# A fitted model's guesses for possibly hypothetical materials

ML-DFT-r2SCAN run on ordered Ba0.8Ca0.2H2 (space group R-3m) finished: estimated band gap = 2.26 eV
ML-DFT-r2SCAN run on Sc20Ta3NiC24 (space group Pnma) finished: estimated band gap = 0.00 eV